formula; symmetry; functional; C33 [GPa]
Sr8Mg3Ga4Co12Cu12Sn; P-4m2, #115; ML-r²SCAN; 87
VSbS4; C2/m, #12; ML-r2SCAN+rVV10; 144
CsSmGeS4; P2_12_12_1, #19; ML-r2SCAN+rVV10 and r2SCAN; 43
Cu6Au3Ge; P2_1/m, #11; ML-r²SCAN; 188
LaCu3Se3; R-3, #148; ML-r²SCAN; 111
Zr9Ta6Zn4Pt3W2; P4/mmm, #123; ML-r²SCAN; 213
ZrTa2Sb3Pd15; C2/m; ML-r²SCAN; 214
Sr2Cu2MnO2S2; I4/mmm, #139; ML-r²SCAN; 108
CuAu6Al; I4/mmm, #139; ML-r²SCAN; 171
LaCuSb; P2/m, #10; ML-r²SCAN; 114
ErMoO3; P2_1/m, #11; ML-r²SCAN; 249
AgAu2Bi; P4/mmm, #123; ML-r²SCAN; 126
Bi2Ti3(PO4)6; R3, #146; ML-r²SCAN; 103
Fe8Ga2Ge; C2/m, #12; ML-r²SCAN; 272
AgBi2S3F; C2/c, #15; ML-r²SCAN; 69
MnRu6P4; P-6m2; ML-r²SCAN; 369
La5Sn3Te; P6_3/mcm, #193; ML-r²SCAN; 85
Au4Sn5Ge2; P2/m, #10; ML-r²SCAN; 100
Cu2RhZn; P4/mmm, #123; ML-r²SCAN; 216
SrHfPt2Ga; I-4m2, #119; ML-r²SCAN; 145
NbCu2Zn3; P4/mmm, #123; ML-r²SCAN; 171
ZnIn3Al12; P4/mmm, #123; ML-r²SCAN; 105
Mn8Sb5Te; I-4, #82; ML-r2SCAN+rVV10; 94
AgZr4(AsO4)6; P-1; ML-r²SCAN; 95